According to ML-HSE06, Ge3Pb4S7 (C2/m) has an estimated bandgap energy of 1.00 eV.
According to ML-HSE06, triclinic Al3InSc2Lu2O12 (No. 2) has an estimated bandgap energy of 6.02 eV.
At the ML-HSE06 level, orthorhombic Cu2Y3CsTe6 (No. 36) shows an estimated bandgap energy of 1.21 eV.
According to ML-HSE06+D3, rhombohedral ordered Hg0.8Cd0.2Se (No. 160) has an estimated bandgap energy of 0.08 eV.
At the ML-HSE06 level, trigonal Be3Fe2VP6O24 (No. 162) shows an estimated bandgap energy of 2.11 eV.
At the ML-HSE06 level, hexagonal NbTaGd4O10 (No. 186) shows an estimated bandgap energy of 1.74 eV.
According to ML-HSE06, trigonal bismuth oxytelluride (No. 164) has an estimated bandgap energy of 0.55 eV.
According to ML-HSE06, monoclinic WV2HfSrO11 (No. 9) has an estimated bandgap energy of 4.36 eV.
At the ML-HSE06 level, tetragonal Rb2SeI2Cl4 (No. 87) shows an estimated bandgap energy of 2.23 eV.
At the ML-HSE06 level, rhombohedral Mg2Y2Si2Te (No. 160) shows an estimated bandgap energy of 0.08 eV.
At the ML-DD-r²SCANH level, C32H20N4 (P-1) shows an estimated bandgap energy of 4.20 eV.
At the ML-HSE06 level, Sc12Ta3Sn3Bi3N5 (Cmcm) shows an estimated bandgap energy of 0.00 eV.
At the ML-HSE06 level, tetragonal Co2Na4Rb2O5 (No. 136) shows an estimated bandgap energy of 3.14 eV.
At the ML-HSE06 level, tetragonal SnCa8As5 (No. 82) shows an estimated bandgap energy of 0.00 eV.
At the ML-HSE06+D3 level, monoclinic In2K4S5 (No. 14) shows an estimated bandgap energy of 3.24 eV.
At the ML-HSE06 level, monoclinic Ta2GaTe4 (No. 14) shows an estimated bandgap energy of 0.00 eV.